Machine-learning estimates, not calculations

According to estimated HSE06, the K_La-Si_La pair in hexagonal La2O3 has a pair binding energy (K_La(-2) + Si_La(+1) → K_La–Si_La(-1)) of 0.67 eV.
At the estimated HSE06 level, the Mn_Zr substitutional defect in the first coordination shell of a vacancy left by a missing O atom in monoclinic ZrO2 shows a binding energy associated with Mn_Zr(-2) + v_O(-1) → Mn_Zr–v_O(-3) of 0.4 eV.
According to ML-predicted HSE06, the nearest-neighbour pair of the Sn-on-In substitution and a single P atom replacing In in bixbyite In2O3 [Ia-3] (remark: shallow levels aren't counted) has a ε(+3/+1) measured down from the conduction band edge of 0.36 eV.
At the ML-HSE06 level, the Zn_Hf-Cu_i complex in HfZrO4 [Pc] (an ordered alloy) shows a complex binding energy, Zn_Hf(+1) + Cu_i(+2) → Zn_Hf–Cu_i(+3) of 0.84 eV.
At the estimated r2SCAN level, Ti-site O with an adjacent Ti vacancy in TiN (rock-salt) shows a migration barrier of 4.1 eV.
At the ML-r2SCAN level, Ca_Ti with a neighbouring V_Ti with charge -6 in TiO2 (rutile) shows a diffusion barrier of 1.88 eV.
At the ML-HSE06 level, a complex of a single Hf atom replacing Zn and substitutional S on the O site at nearest-neighbour separation in wurtzite ZnO [P63mc] shows a E_B (neutral) of -0.25 eV.
According to ML-predicted r2SCAN, interstitially diffusing W, q = +3 in GeO2 (α-quartz) has an activation energy for migration of 1.16 eV.
At the ML-estimated HSE06 level, the 1NN complex of the C-on-Si substitution with the Ti_Si substitutional defect in 4H-SiC [P63mc] (remark: shallow levels aren't counted) shows a 0/-1 charge-state transition energy above the VBM of 2.83 eV.
At the ML-HSE06 level, interstitial Cu beside B in place of one Hf atom in polar orthorhombic HfO2 shows a binding energy at E_F = mid-gap of 1.59 eV.
At the ML-estimated r2SCAN level, interstitial gallium diffusion in ZnTe [F-43m] (zinc-blende, charge +1) shows a migration energy of 0.98 eV.
According to ML-estimated HSE06, substitutional Mg on the W site next to Nb on the W sublattice in bulk 2H-WS2 (remark: shallow levels aren't counted) has a E(-2/-3) − E_VBM of 1.34 eV.